# Approximate values from a learned model for known or invented materials (not calculations)

ML-r2SCAN with HSE06's shift predicts that glassy Ge43Sn33S24 (remark: a learned potential made the glass; this method failed a lab check) has a predicted Tauc gap of 0.27 eV.